ML estimates:

| formula | method | remark | shift in threshold voltage [V] |
|---|---|---|---|
| amorphous SiO2/HfO2 with an oxide layer of 75% Ta and 25% Ba | ML-r2SCAN meta-GGA | a learned potential made the glass; this method failed a lab check; the HfO2 is largely crystalline | -0.55 |
| a-SiO2/a-HfO2 heterostructure with a ternary oxide interlayer of 75 cation% Ba and 25 cation% Ca | ML-r2SCAN meta-GGA | a learned potential made the glass; this method failed a lab check; the HfO2 is largely crystalline | -1.28 |
| a-SiO2/a-HfO2 heterostructure with a ternary oxide interlayer of 50 cation% Lu and 50 cation% Mg | ML-r2SCAN meta-GGA | a learned potential made the glass; this method failed a lab check; the HfO2 is largely crystalline | -0.29 |
| a-SiO2/a-HfO2 heterostructure with a ternary oxide interlayer of 75 cation% Ti and 25 cation% Ca | ML-r2SCAN meta-GGA | a learned potential made the glass; this method failed a lab check; the HfO2 is largely crystalline | -0.27 |
| amorphous SiO2/HfO2 with an oxide layer of 75% Te and 25% B | ML-r2SCAN meta-GGA | a learned potential made the glass; this method failed a lab check; the HfO2 is largely crystalline | -0.86 |
| a-SiO2/a-HfO2 heterostructure with a ternary oxide interlayer of 50 cation% Al and 50 cation% Zn | ML-r2SCAN meta-GGA | a learned potential made the glass; this method failed a lab check; the HfO2 is largely crystalline | -0.07 |
| a-SiO2/a-HfO2 heterostructure with a ternary oxide interlayer of 75 cation% Sr and 25 cation% Y | ML-r2SCAN meta-GGA | a learned potential made the glass; this method failed a lab check; the HfO2 is largely crystalline | -1.01 |
| amorphous SiO2/HfO2 with an oxide layer of 75% Mg and 25% Al | ML-r2SCAN meta-GGA | a learned potential made the glass; this method failed a lab check; the HfO2 is largely crystalline | -0.25 |
| amorphous SiO2/HfO2 with an oxide layer of 75% Li and 25% P | ML-r2SCAN meta-GGA | a learned potential made the glass; this method failed a lab check; the HfO2 is largely crystalline | -0.78 |
| a-SiO2/a-HfO2 heterostructure with a ternary oxide interlayer of 50 cation% La and 50 cation% Sm | ML-r2SCAN meta-GGA | a learned potential made the glass; this method failed a lab check; the HfO2 is largely crystalline | -0.58 |
| amorphous SiO2/HfO2 with an oxide layer of Cs | ML-r2SCAN meta-GGA | a learned potential made the glass; this method failed a lab check; the HfO2 is largely crystalline | -2.19 |
| a-SiO2/a-HfO2 heterostructure with a ternary oxide interlayer of 75 cation% Ta and 25 cation% Gd | ML-r2SCAN meta-GGA | a learned potential made the glass; this method failed a lab check; the HfO2 is largely crystalline | -0.17 |